At the ML-r2SCAN+D4 level, Nd6IrO12 (space group R-3, No. 148) shows an energy of formation of -3.16 eV per atom.
According to ML-hybrid DFT (HSE06), La2O2(HfO3) (space group I41/amd) has a predicted band gap of 5.11 eV.
According to ML-r2SCAN+rVV10, amorphous La66Nb34 oxide (remark: a learned potential made the glass) has a formation energy of -3.49 eV/atom.
At the ML-r2SCAN+rVV10, without spin-orbit coupling, over all directions level, C9H3F5O2 (space group P-1, No. 2) shows a mean electron mass of 5.2 electron masses.